Estimates, from a fitted model

# ML-estimated band gap [electronvolts]; ML-estimated bulk modulus [GPa]; ML-estimated Debye temperature Θ_D [kelvin]; ML-estimated dielectric constant
BaGa₂Te₄, 1.41 24.1 170 11.2
Hg₂GeS₄, 2.18 42.4 190 16.5
Li6Na5B11O22, 6.22 52 530 7.3
PbSe0.96S0.04, 0.23 52 160 256
Be₄Ga₁₂Pb₃Se₂₃S₂, 2.43 43.5 230 13.4
Cs2Li5Al6.96Cr0.04O14, 6.01 95 550 8.5
Na₄Ge₂Bi₅, 0.19 26.2 140 20.6
C6H3STe2, 1.91 11.8 180 5.4